| Compound | Functional | Remark | min(W_sep, 2γ_metal) [J/m²] |
|---|---|---|---|
| Al(001) on ZnGa2O4(001) (spinel structure) | ML-r2SCAN+rVV10 | this method failed a lab check | 1.61 |
| anatase-structured TiO2(101)–Zn(0001) interface | ML-r2SCAN+rVV10 | this method failed a lab check | 0.54 |
| Mg(0001) on NbO(110) (niobium monoxide structure) | ML-r2SCAN+rVV10 | this method failed a lab check | 1.36 |
| OsB2(210)–Ag(001) interface | ML-r2SCAN+rVV10 | this method failed a lab check | 2.31 |